ZrIr<sub>2</sub>/InAlAs<sub>2</sub> (110) stack by ML-DFT-r2SCAN => areal energy density of the interface 0.79 J/m2
VSi<sub>2</sub>/F-terminated diamond (111) stack by ML-DFT-r2SCAN => areal energy density of the interface -3.20 J/m2
WRh3 on 6H-SiC(000-1) by ML-DFT-r2SCAN => areal energy density of the interface 0.56 J/m2
IrTe<sub>2</sub>/Ga<sub>2</sub>AsSb (001) stack by ML-DFT-r2SCAN => areal energy density of the interface 0.53 J/m2
ScB<sub>12</sub>/InAlAs<sub>2</sub> (001) stack by ML-DFT-r2SCAN => areal energy density of the interface 1.53 J/m2
Zr<sub>3</sub>Au/ZnS (001) stack by ML-DFT-r2SCAN => areal energy density of the interface -0.67 J/m2
PtGe<sub>2</sub>/GaP (001) stack by ML-DFT-r2SCAN => areal energy density of the interface 0.82 J/m2
TaSi2 on InGaP2(001) by ML-DFT-r2SCAN => areal energy density of the interface 1.34 J/m2
Rh<sub>2</sub>Si/GaN (0001) stack by ML-DFT-r2SCAN => areal energy density of the interface 1.77 J/m2
ScH<sub>2</sub>/CdSe (0001) stack by ML-DFT-r2SCAN => areal energy density of the interface -0.90 J/m2
TiCu<sub>2</sub>Al/β-Ga<sub>2</sub>O<sub>3</sub> (-201) stack by ML-DFT-r2SCAN => areal energy density of the interface -1.77 J/m2
Rh<sub>2</sub>Ge/Si (110) stack by ML-DFT-r2SCAN => areal energy density of the interface -0.82 J/m2